Task: estimate the ML-r2SCAN with HSE06 band edges result for TiIr on top of BeTe(001) (remark: this method failed a lab check).
Answer: barrier height Φ_Bp 0.6 eV

Task: estimate the ML-r2SCAN with HSE06 band edges result for Er3Si5 on top of 6H-SiC(000-1) (remark: this method failed a lab check; 4f levels left out).
Answer: barrier height Φ_Bp 1.1 eV

Task: estimate the ML-r2SCAN with HSE06 band edges result for Ti3Pd5 on top of GaN(10-10) (remark: this method failed a lab check).
Answer: barrier height Φ_Bp 2.5 eV

Task: estimate the ML-r2SCAN with HSE06 band edges result for YGa2 on top of H-terminated diamond(110) (remark: this method failed a lab check).
Answer: barrier height Φ_Bp 0.8 eV

Task: estimate the ML-r2SCAN with HSE06 band edges result for TaNi2Ga on top of c-BN(001) (remark: this method failed a lab check).
Answer: barrier height Φ_Bp 2.7 eV

Task: estimate the ML-r2SCAN with HSE06 band edges result for ErGa2 on top of GaAs(001) (remark: this method failed a lab check; 4f levels left out).
Answer: barrier height Φ_Bp 0.9 eV

Task: estimate the ML-r2SCAN with HSE06 band edges result for Ca on 4H-SiC(000-1) (remark: this method failed a lab check).
Answer: barrier height Φ_Bp 0.6 eV

Task: estimate the ML-r2SCAN with HSE06 band edges result for Ti2N on top of Ge(001) (remark: this method failed a lab check).
Answer: barrier height Φ_Bp 0.1 eV

Q: What does ML-r2SCAN with HSE06 band edges give for ErGa3 on SiGe(110) (remark: this method failed a lab check; 4f levels left out)?
A: The barrier height Φ_Bp is 0.4 eV.

Task: estimate the ML-r2SCAN with HSE06 band edges result for Pd2As on AlGaN2(0001) (remark: this method failed a lab check).
Answer: barrier height Φ_Bp 2.5 eV

Task: estimate the ML-r2SCAN with HSE06 band edges result for SnP3 on GaN(0001) (remark: this method failed a lab check).
Answer: barrier height Φ_Bp 2.8 eV

Q: What does ML-r2SCAN with HSE06 band edges give for VPt on ZnTe(001) (remark: this method failed a lab check)?
A: The barrier height Φ_Bp is 0.5 eV.